Estimated by a model fitted to DFT

ML-predicted r2SCAN gives migration of interstitial Sb in Al2O3 (R-3c) (corundum, charge +3) a hopping barrier for long-range diffusion of 2.99 eV.
estimated r2SCAN gives Ru migration by the interstitial mechanism in ZnO (P63mc) (wurtzite, charge +1) a hopping barrier for long-range diffusion of 0.85 eV.
ML-predicted r2SCAN gives S migration by the interstitial mechanism in SiC (F-43m) (3C, charge -2) an energy barrier for diffusion (excluding formation) of 1.85 eV.
ML-HSE06 gives Ge atom at an interstitial site in the +2 charge state in ZnTe (zinc-blende) a migration enthalpy of 0.95 eV.
estimated r2SCAN gives carbon migration by the interstitial mechanism in GeO2 (P3121) (α-quartz, charge 0) a long-range migration barrier of 2.17 eV.